compound & theory & remark & unrelaxed work of separation [J m⁻²] \\
\hline
CuRe on an a-HfO$_{2}$ substrate, interfacial oxygen 7 nm⁻² & ML-r2SCAN & a learned potential made the glass & 2.62 \\
FeSb on amorphous Al2O3 & ML-r2SCAN & a learned potential made the glass & 0.17 \\
largely disordered LuNi on an a-ZrO$_{2}$ substrate, interfacial oxygen 4.5 nm⁻² & ML-r2SCAN & a learned potential made the glass & 4.55 \\
Si$_{3}$La on an a-Al$_{2}$O$_{3}$ substrate & ML-r2SCAN & a learned potential made the glass & 1.52 \\
crystalline Zr$_{3}$WN$_{4}$ on an a-Al$_{2}$O$_{3}$ substrate & ML-r2SCAN & a learned potential made the glass & 1.18 \\
AgOs on amorphous Al2O3 with 7 O/nm² between them & ML-r2SCAN & a learned potential made the glass & 1.97 \\
crystalline W3ZrC4 on amorphous HfSiO4 with 7 O/nm² between them & ML-r2SCAN & a learned potential made the glass & 1.44 \\
Zr$_{3}$Ga on an a-Al$_{2}$O$_{3}$ substrate, interfacial oxygen 4.5 nm⁻² & ML-r2SCAN & a learned potential made the glass & 2.87 \\
YCr on amorphous ZrO2 & ML-r2SCAN & a learned potential made the glass & 4.12 \\
AgPb on an a-HfSiO$_{4}$ substrate & ML-r2SCAN & a learned potential made the glass & 0.15 \\
largely disordered Sc$_{3}$Ir on an a-ZrO$_{2}$ substrate & ML-r2SCAN & a learned potential made the glass & 4.82 \\
Zr$_{3}$Pt on an a-Al$_{2}$O$_{3}$ substrate, interfacial oxygen 4.5 nm⁻² & ML-r2SCAN & a learned potential made the glass & 3.11 \\